Calculated results with some random noise added

The Ti_Zn-V_Zn pair with charge 0 in zinc-blende ZnS was studied in approximate r2SCAN, where its energy barrier for diffusion (excluding formation) (in all three dimensions) equals 1.07 eV.
Within approximate r2SCAN, Y(In) diffusing via V(In) in the -3 charge state in InP in F-43m (zinc-blende) is found to have a diffusion barrier (in all three dimensions) of 1.59 eV.
Within approximate HSE06, interstitial In atoms in charge state +3 in BN in F-43m (zinc-blende) (remark: In r2SCAN a form with the displaced host atom further from the guest, or the host further rearranged, lies up to 0.3 eV below the lowest compact form) is found to have a kinetic barrier to long-range diffusion (in all three dimensions) of 4.66 eV.